Rough figures, taken from calculations and perturbed at random.

If you need the E_seg,min for Pb in the W matrix (T = 650 K), approximate r²SCAN gives about -2.62 eV.
With approximate r²SCAN, the E_seg,min for Pt dissolved in Co (hcp) at 800 K is -0.19 eV.
For Ti in the Co matrix (T = 650 K), the approximate r²SCAN E_seg,min is about -1.26 eV.
We consider W in the Ir matrix (T = 600 K), for which the approximate r²SCAN E_seg,min is -0.5 eV.
The entry for Re in the Au matrix (T = 400 K) records the approximate r²SCAN E_seg,min as -0.04 eV.
Our approximate r²SCAN estimate of the E_seg,min for K in the Ni matrix (T = 750 K) is about -2.12 eV.
